Estimated by a model fitted to DFT

crystal; symmetry; case; theory; result
HfZrO4; Pc; Be on Zr's site next to Fe on Zr's site, an ordered alloy; ML-predicted HSE06; association energy (isolated defects minus complex) for Be_Zr^{•} + Fe_Zr^{•} → (Be_Zr-Fe_Zr)^{••} 0.51 eV
anatase titania; I41/amd, No. 141; F at the O position complexed with Mg at the Ti position (FO–MgTi); surrogate HSE06; association energy (isolated defects minus complex) for F_O^{•} + Mg_Ti^{•} → (F_O-Mg_Ti)^{••} 0.25 eV
C; Fd-3m; Bi on C's site next to interstitial Be; surrogate HSE06; association energy (isolated defects minus complex) for Bi_C^{•} + Be_i^{•} → (Bi_C-Be_i)^{••} -0.86 eV
α-aluminum oxide; -; C at the O position complexed with Sn at the Al position (CO–SnAl); ML-predicted HSE06; association energy (isolated defects minus complex) for neutral pair from neutral constituents 3.95 eV
rutile GeO2; P42/mnm; Li on Ge's site next to interstitial Mn; ML-estimated HSE06; association energy (isolated defects minus complex) for Li_Ge′′′ + Mn_i^{•} → (Li_Ge-Mn_i)′′ 2.47 eV
α-quartz SiO2; P3221; Be on Si's site next to Cd on Si's site; surrogate HSE06; association energy (isolated defects minus complex) for neutral pair from neutral constituents 2.44 eV
MgO; Fm-3m; As on Mg's site next to O on Mg's site; ML-HSE06; association energy (isolated defects minus complex) for As_Mg′ + O_Mg′′′ → (As_Mg-O_Mg)′′′′ 1.56 eV
ZrSiO4; I41/amd; La on Si's site next to a vacancy of Zr; estimated HSE06; association energy (isolated defects minus complex) for neutral pair from neutral constituents 3.09 eV
ZnO (zinc(II) oxide); -; Ag at the Zn position complexed with As at the O position (AgZn–AsO); ML-predicted HSE06; association energy (isolated defects minus complex) for neutral pair from neutral constituents 1.24 eV
molybdenite (molybdenum disulphide); P63/mmc, No. 194; P at the Mo position complexed with Sc at the Mo position (PMo–ScMo); ML-HSE06; association energy (isolated defects minus complex) for P_Mo^{×} + Sc_Mo′ → (P_Mo-Sc_Mo)′ 0.44 eV
h-BN; P63/mmc; Na on B's site next to Zn on B's site; ML-predicted HSE06; association energy (isolated defects minus complex) for Na_B′ + Zn_B′ → (Na_B-Zn_B)′′ 0.08 eV
2H-tungsten disulphide; P63/mmc, No. 194; Ga at the W position complexed with a missing W atom (GaW–VW); ML-estimated HSE06; association energy (isolated defects minus complex) for Ga_W^{×} + V_W^{×} → (Ga_W-V_W)^{×} 1.13 eV
Ge (germanium); -; substitutional Se atom complexed with a substitutional Sn atom (SeGe–SnGe); ML-predicted HSE06; association energy (isolated defects minus complex) for Se_Ge^{••} + Sn_Ge^{×} → (Se_Ge-Sn_Ge)^{••} 0.19 eV
ZnTe (zinc telluride); -; missing Zn atom complexed with Fe at an interstitial site (V_Zn–Fe_i); ML-estimated HSE06; association energy (isolated defects minus complex) for V_Zn′′ + Fe_i^{•} → (V_Zn-Fe_i)′ 1.06 eV
GaAs (gallium(III) arsenide); -; Be at the Ga position complexed with O at an interstitial site (Be_Ga–O_i); ML-HSE06; association energy (isolated defects minus complex) for Fermi level in the middle of the gap 0.35 eV
baddeleyite-type hafnia; -; W at the Hf position complexed with Li at an interstitial site (W_Hf–Li_i); ML-predicted HSE06; association energy (isolated defects minus complex) for neutral pair from neutral constituents 1.06 eV